Q: What does ML-r2SCAN+rVV10 with HSE06 band edges give for I4mm Pb2ZrTiO6(100) [perovskite (110)] on I-42m Cu2ZnGeSe4(001)?
A: The valence band discontinuity ΔEv (positive if higher in Pb2ZrTiO6) is -1.89 eV.

Task: estimate the ML-r2SCAN+rVV10 with HSE06 band edges result for NaScO2 (0001) [R-3m] on a Sr3SiO5 (110) [P4/ncc] substrate.
Answer: valence band discontinuity ΔEv (positive if higher in NaScO2) -0.49 eV

Q: What does ML-r2SCAN+rVV10 with HSE06 band edges give for Ga7Te10 (01-12) [R32] on a FeSe2 (010) [Pnnm] substrate?
A: The valence band discontinuity ΔEv (positive if higher in Ga7Te10) is 0.06 eV.

Q: What does ML-r2SCAN+rVV10 with HSE06 band edges give for NaBr (100) [Fm-3m] on a HfSe2 (0001) [P-3m1] substrate?
A: The valence band discontinuity ΔEv (positive if higher in NaBr) is -1.01 eV.

Task: estimate the ML-r2SCAN+rVV10 with HSE06 band edges result for LaYO3 (100) [Pnma] on a MgO (100) [Fm-3m] substrate.
Answer: valence band discontinuity ΔEv (positive if higher in LaYO3) -0.12 eV

Q: What does ML-r2SCAN+rVV10 with HSE06 band edges give for Pnma Sb2S3(101) on I-42d CuGaSe2(110)?
A: The valence band discontinuity ΔEv (positive if higher in Sb2S3) is -0.96 eV.

Q: What does ML-r2SCAN+rVV10 with HSE06 band edges give for ZnS (110) [F-43m] on a LiZnN (100) [F-43m] substrate, fit 3?
A: The valence band discontinuity ΔEv (positive if higher in ZnS) is -1.08 eV.

Task: estimate the ML-r2SCAN+rVV10 with HSE06 band edges result for K2PtCl4 (201) [P4/mmm] on a CuGaS2 (110) [I-42d] substrate.
Answer: valence band discontinuity ΔEv (positive if higher in K2PtCl4) -1.39 eV

Q: What does ML-r2SCAN+rVV10 with HSE06 band edges give for GdScO3 (001) [Pnma] on a ScAl3N4 (010) [Cm] [wurtzite (11-20)] substrate, fit 2 (remark: 4f levels left out)?
A: The valence band discontinuity ΔEv (positive if higher in GdScO3) is -1.01 eV.

Task: estimate the ML-r2SCAN+rVV10 with HSE06 band edges result for NaCl (100) [Fm-3m] on a ZnS (10-10) [P6_3mc] substrate.
Answer: valence band discontinuity ΔEv (positive if higher in NaCl) -2.01 eV

Q: What does ML-r2SCAN+rVV10 with HSE06 band edges give for LaAlO3 (01-12) [R-3c] on a CaGa4O7 (110) [C2/c] substrate?
A: The valence band discontinuity ΔEv (positive if higher in LaAlO3) is 1.15 eV.

Task: estimate the ML-r2SCAN+rVV10 with HSE06 band edges result for CaMg2N2 (10-11) [P-3m1] on a BN (110) [F-43m] substrate.
Answer: valence band discontinuity ΔEv (positive if higher in CaMg2N2) 2.11 eV

Task: estimate the ML-r2SCAN+rVV10 with HSE06 band edges result for GaN (11-20) [P6_3mc] on a CsH (100) [Fm-3m] substrate.
Answer: valence band discontinuity ΔEv (positive if higher in GaN) 0.75 eV

Q: What does ML-r2SCAN+rVV10 with HSE06 band edges give for Pm-3m BaSnO3(110) on C2/c Nb2O5(100)?
A: The valence band discontinuity ΔEv (positive if higher in BaSnO3) is -0.25 eV.

Task: estimate the ML-r2SCAN+rVV10 with HSE06 band edges result for Sb2Te3 (0001) [R-3m] on a CdSe (11-20) [P6_3mc] substrate.
Answer: valence band discontinuity ΔEv (positive if higher in Sb2Te3) 1.01 eV

Q: What does ML-r2SCAN+rVV10 with HSE06 band edges give for La2Si2O7 (001) [P2_1/c] on a BaTiO3 (100) [P4mm] substrate?
A: The valence band discontinuity ΔEv (positive if higher in La2Si2O7) is -0.46 eV.